formula & symmetry & case & method & result \\
\hline
AsTeSe4 & C2/m & (100) surface & ML-r²SCAN & adsorption energy of H by r2SCAN 0.02 eV \\
Ca5Ag & P-6m2 & (0001) surface & ML-RPBE & adsorption energy of Cl by RPBE -2.88 eV \\
SnOCPF (001) & Pnma, no. 62 & - & ML-RPBE & adsorption energy of C by RPBE 4.80 eV \\
Nb2Pd5Tb (213) & I4/mmm, no. 139 & - & ML-RPBE & adsorption energy of S by RPBE -2.59 eV \\
CsIr3O6 & P63/m & (10-12) surface & an ML model of the study of adsorption in HSE06+D4 (starting from r²SCAN's structures) & adsorption energy of CO by HSE06+D4 -2.38 eV \\
ReMn2Hf3Si5Se (010) & Pca21, no. 29 & - & ML-BEEF-vdW, on RPBE's structures & adsorption energy of OH by BEEF-vdW -0.05 eV \\
Bi3CuHf2 (001) & P-4m2, no. 115 & - & an ML model of the study of adsorption in HSE06+D4 (starting from r²SCAN's structures) & adsorption energy of S by HSE06+D4 -1.27 eV \\
Nb3SrCN3 (001) & I4/mmm, no. 139 & - & ML-RPBE & adsorption energy of N by RPBE 0.66 eV \\
Hf5ZrC6 (10-1) & C2/m, no. 12 & - & ML-RPBE & adsorption energy of O by RPBE 0.15 eV \\
cobalt monoboride (111) & Cmcm, no. 63 & - & ML-r²SCAN & adsorption energy of F by r2SCAN -0.76 eV \\
TaSnAlO6 (100) & P-421m, no. 113 & - & ML-r²SCAN & adsorption energy of NH3 by r2SCAN -1.75 eV \\
Au2PtHo3BN2 (02-21) & P-3m1, no. 164 & - & ML-r²SCAN & adsorption energy of F by r2SCAN -2.53 eV \\